Surrogate-model predictions for real and hypothetical materials:

When Au4Pd16Fe2O3 [Pnma] is calculated with ML-r2SCAN, the predicted Eg is 0.0 eV. We ran ML-r²SCAN+rVV10 on PuS2Br2 [C2/m] and found that its electron band mass is 23 m_e. We ran ML-r2SCAN on ThNi2Rh3 [P6/mmm] and found that its plasma energy is 4.7 eV. We ran ML-r2SCAN on Na2W2O7 (sodium ditungstate) [Cmce] (remark: without LO-TO splitting) and found that its ω_max(Γ) is 999 1/cm. We ran ML-r2SCAN on the (10-10) AlIr3Pr2 surface [P63/mmc] and found that its γ_surf is 1.6 J/m2. We ran an ML model of a learned potential on melt-quenched amorphous As51Si8Se41 and found that its density is 4.0 g cm⁻³. When the S_Cs–Cs_S double antisite in Zn2PbCs2S4 [C2/m] (charge: 0) is calculated with ML-r²SCAN+rVV10, the swap energy ΔE_swap for two nearby atoms is 3.6 eV. When Ta2MnV3Mo3Ir3 [Cm] is calculated with ML-r2SCAN, the plasma energy is 3.1 eV. We ran ML-r²SCAN+rVV10 on Y2CaTe4 [P2/m] and found that its lattice contribution to the thermal conductivity at 300 K (directional average, single isotope per element, r2SCAN + BTE) is 4 W m-1 K-1. We ran ML-r2SCAN on SrNd2ReO6 [P21/c] (remark: 4f levels left out) and found that its predicted Eg is 1.6 eV. We ran ML-r²SCAN+rVV10 on monolayer BiOCl on Au(100) and found that its unrelaxed separation energy per unit area is 0.4 J/m2. We ran ML-r²SCAN+rVV10 on Pb2SSe [R-3m] and found that its effective hole mass is 0.15 m_e.